Throughout this document, values are a machine-learned model's estimates of what the named functional would produce, not calculations or measurements. Some random noise has been added.

Within ML-estimated HSE06, the binding energy for a single In atom replacing Te directly beside one Li atom adsorbed on the sheet in monolayer MoTe2 (remark: all defects neutral) comes to 2.0 eV.
If you need the neutral-pair binding energy for one Bi atom in place of a host O atom and F at an interstitial site on neighbouring sites in In2O3, ML-estimated HSE06 gives about 1.8 eV.
Entry for a pair of adjacent defects in diamond comprising Ca at a site normally held by C and the H_i defect: ML-estimated HSE06 binding energy (drop in energy from two distant neutral defects to one neutral pair) = 4.7 eV.
Q: What is the ML-estimated HSE06 pair binding energy (energy of the isolated neutral defects minus that of the neutral pair) for a vacancy on the Mo sublattice paired with the W adatom at nearest-neighbour distance in monolayer MoSe2? A: 6.9 eV.
The ML-estimated HSE06 complex binding energy (sum of the two neutral formation energies minus that of the neutral pair) for the nearest-neighbour pair of Na at an interstitial site and Zr substituting for Hf in HfO2 (P21/c) is about 1.4 eV.
Checked the ML-estimated HSE06 pair binding strength (energy by which the neutral pair lies below its separate neutral constituents) for a single Ga vacancy as a nearest neighbour of interstitial C in zinc-blende GaP and got 3.87 eV.
System: AlAs containing a single Cr atom replacing Al and the Fe interstitial as nearest neighbours; functional: ML-estimated HSE06; neutral-pair binding energy: 1.8 eV.
